Rough figures, taken from calculations and perturbed at random

Compound & Space group & System & Theory & Remark & Result \\
\hline
molybdenite (MoS2) & P63/mmc & H_i-O_S associate & approximate HSE06 & - & transition level below conduction band (+1/0) 0.9 eV \\
HfO2 & Pca21 & La on Hf's site next to Ta on Hf's site & approximate HSE06 & some electrons of La_Hf–Ta_Hf(-4) may be the host's own; La_Hf–Ta_Hf(-4) may not be converged; some electrons of Ta_Hf(-3) may be the host's own & binding energy (positive if they attract) (La_Hf(-1) + Ta_Hf(-3) → La_Hf–Ta_Hf(-4)) 0.15 eV \\
Ga2O3 & C2/m & N migration by the interstitial mechanism, β-phase, charge +1, unpaired electrons: 2 & approximate HSE06 & If the spin changes on the way, to 0 unpaired electrons, the barrier in r2SCAN could be as low as 1.16 eV, or lower if opposite spins part; If the spin changes on the way, to 0 unpaired electrons, the barrier in HSE06 could be as low as 1.17 eV, or lower if opposite spins part; In r2SCAN, in the smaller cell, this record's own spin lies at only 1.11 eV at the highest saddle of the path with 0 unpaired electrons & migration barrier (along [0 1 0]) 2.17 eV \\
A-La2O3 & - & O_i-Y_La associate & approximate HSE06 & the host may rearrange around O_i(+2) & binding energy (positive if they attract) (Y_La(0) + O_i(+2) → Y_La–O_i(+2)) 0.59 eV \\
baddeleyite (ZrO2) & - & Y_Zr-C_O associate & approximate HSE06 & C_O–Y_Zr(+5) may not be converged & transition level above valence band (+5/+3) 2.23 eV \\
h-BN & P63/mmc & Be on B's site next to a vacancy of N & approximate HSE06 & - & binding energy (positive if they attract) (between neutral defects) 5.54 eV \\
α-quartz SiO2 & P3221 & Ge_Si-C_O associate & approximate HSE06 & C_O–Ge_Si(+2) has rearranged away from the named sites; C_O–Ge_Si can rearrange into a lower defect & binding energy (positive if they attract) (C_O(+2) + Ge_Si(0) → C_O–Ge_Si(+2)) 1.97 eV \\
4H-SiC & P63mc & C on Si's site next to interstitial F & approximate HSE06 & C_Si–F_i can rearrange into a lower defect & binding energy (positive if they attract) (C_Si(0) + F_i(-1) → C_Si–F_i(-1)) -0.73 eV \\
InP & F-43m & vanadium migration by the interstitial mechanism, zinc-blende, charge +3, unpaired electrons: 2 & approximate r²SCAN & The program warned of excitonic_instability at the lowest form or on the highest hop, so an electronic state may not be the lowest & migration barrier (in all three dimensions) 1.31 eV \\
BAs & F-43m & diffusion of interstitial Be, zinc-blende, charge state +2 & approximate r²SCAN & - & migration barrier (in all three dimensions) 1.47 eV \\
wurtzite GaN & P63mc & Li_i-Al_Ga associate & approximate HSE06 & - & binding energy (positive if they attract) (between neutral defects) -0.26 eV \\
Si2N2O & Cmc21 & V_N-C_N associate & approximate HSE06 & C_N–v_N(+1) can rearrange into a lower defect; C_N–v_N can rearrange into a lower defect; v_N can rearrange into a lower defect & binding energy (positive if they attract) (C_N(0) + v_N(+1) → C_N–v_N(+1)) 0.01 eV \\
rhombohedral LaAlO3 & R-3c & Si on Al's site next to Sr on La's site & approximate HSE06 & - & binding energy (positive if they attract) (between neutral defects) 5.28 eV \\
Al2O3 & C2/m & diffusion of interstitial Sn, θ-phase, charge state +4 & approximate r²SCAN & r2SCAN's barrier changed by +0.51 eV from the smaller supercell to the larger, so it may not be converged in the cell's size; In r2SCAN a form with the displaced host atom further from the guest, or the host further rearranged, lies up to 0.4 eV below the lowest compact form; The r2SCAN search in 100 sites also met a path whose top is at only about 1.6 eV & migration barrier (along [0 0 1]) 1.82 eV \\
InGaZnO4 & P2/m & V_In-Al_Zn associate, an ordered alloy & approximate HSE06 & Al_Zn–v_In can rearrange into a lower defect & binding energy (positive if they attract) (Al_Zn(+1) + v_In(-2) → Al_Zn–v_In(-1)) 1.09 eV \\
2H-WSe2 & - & P_Se-Mo_W associate & approximate HSE06 & - & binding energy (positive if they attract) (Mo_W(0) + P_Se(-1) → Mo_W–P_Se(-1)) 0 eV \\
diamond cubic Si & - & Si_i-B_Si associate & approximate HSE06 & - & binding energy (positive if they attract) (B_Si(-1) + Si_i(+2) → B_Si–Si_i(+1)) 1.45 eV \\
ZB GaAs & - & Ga_As-C_As associate & approximate HSE06 & - & binding energy (positive if they attract) (C_As(-1) + Ga_As(0) → C_As–Ga_As(-1)) 0.37 eV \\
HfZrO4 & Pc & Si on Hf's site next to interstitial O, an ordered alloy & approximate HSE06 & some electrons of Si_Hf–O_i(-4) may be the host's own; Si_Hf–O_i(-4) may not be converged & transition level above valence band (-2/-4) 5.49 eV \\
C & Fd-3m & S_C-As_C associate & approximate HSE06 & As_C–S_C(0) has rearranged away from the named sites; the host may rearrange around As_C–S_C(0) & binding energy (positive if they attract) (between neutral defects) 2.88 eV \\
HfSiO4 & I41/amd & P_Si-N_O associate & approximate HSE06 & - & binding energy (positive if they attract) (Fermi level at mid-gap) 0.98 eV \\
β-Si3N4 & - & P_Si-B_Si associate & approximate HSE06 & - & binding energy (positive if they attract) (B_Si(0) + P_Si(+1) → B_Si–P_Si(+1)) 0.44 eV \\
zincblende CdTe & - & Ga_Cd-Ag_Cd associate & approximate HSE06 & - & binding energy (positive if they attract) (between neutral defects) 1.3 eV \\
wurtzite AlN & P63mc & S on N's site next to Si on Al's site & approximate HSE06 & - & binding energy (positive if they attract) (Fermi level at the valence band's top) -1.12 eV \\
alpha-quartz GeO2 & P3121 & Y on Ge's site next to interstitial H & approximate HSE06 & - & transition level above valence band (+1/0) 1.65 eV \\
MgO & Fm-3m & Sc_Mg-Li_Mg associate & approximate HSE06 & - & binding energy (positive if they attract) (Li_Mg(-1) + Sc_Mg(+1) → Li_Mg–Sc_Mg(0)) 0.68 eV \\
anatase TiO2 & - & H_i-Mg_Ti associate & approximate HSE06 & - & binding energy (positive if they attract) (Mg_Ti(-2) + H_i(+1) → Mg_Ti–H_i(-1)) 0.33 eV \\
Cu2O & Pn-3m & diffusion of interstitial H, cuprite, charge state -1 & approximate r²SCAN & The lowest form's or the saddle's largest moves, in the smaller cell and then in HSE06, add up to over 0.8 Å, so HSE06's value is less sure & migration barrier (in all three dimensions) 0.03 eV \\
cubic Sc2O3 & - & Mg_Sc-Al_Sc associate & approximate HSE06 & the host may rearrange around Al_Sc–Mg_Sc(+1); the host may rearrange around Mg_Sc(+1) & binding energy (positive if they attract) (Al_Sc(0) + Mg_Sc(+1) → Al_Sc–Mg_Sc(+1)) 0.22 eV \\
c-In2O3 & - & F_O-C_O associate & approximate HSE06 & C_O–F_O(+7) may not be converged; C_O(+6) may not be converged & binding energy (positive if they attract) (C_O(+6) + F_O(+1) → C_O–F_O(+7)) -1.71 eV \\